Neural-network predictions for possibly hypothetical materials (not first-principles results)

Compound	Space group	Theory	Largest longitudinal g [mV m/N]
Br2Li3N2NaO12	R32	ML-DFT (r2SCAN)	39
BGaN2	Pmc2_1	ML-DFT (r2SCAN)	26
Al5As4P	C2	ML-r2SCAN+rVV10 and r2SCAN	5
BeO2Sr	I-42d	ML-DFT (r2SCAN)	67
La3N11Ti2Zr4	P4bm	ML-DFT (r2SCAN)	42
BaLa12O19	P6_3mc	ML-DFT (r2SCAN)	11
As6Cr2O15	Ccc2	ML-DFT (r2SCAN)	115
ILi6PSe5	Cc	ML-DFT (r2SCAN)	153
Ba2LiP2	Cmc2_1	ML-r2SCAN+rVV10 and r2SCAN	45
LuZn7HgSe8S2	I4cm	ML-DFT (r2SCAN)	27
YWN3	R3c	ML-DFT (r2SCAN)	81
ZnInLaTeSe3	P1	ML-r2SCAN+rVV10 and r2SCAN	90
AgCaP	P6_3mc	ML-r2SCAN+rVV10 and r2SCAN	39
As3LaLi6	P1	ML-DFT (r2SCAN)	43
MgZnSi2As4	I-4	ML-DFT (r2SCAN)	5
BBrO3Pb2	P321	ML-DFT (r2SCAN)	18
AgGa3P2S2	P-4m2	ML-r2SCAN+rVV10 and r2SCAN	16
Cu2HgS2Se2Si	Fmm2	ML-DFT (r2SCAN)	54
Al3Ga3N11Ta2V	C2	ML-DFT (r2SCAN)	28
Ag3Ga2AlSe6	I-4	ML-DFT (r2SCAN)	70
SeTe3Zn4	Pmm2	ML-r2SCAN+rVV10 and r2SCAN	4
AlFeS7Sc3	P6_3	ML-r2SCAN and HSE06	51
AlN2Y	Pna2_1	ML-DFT (r2SCAN)	162
BiPO4	P3121	ML-DFT (r2SCAN)	102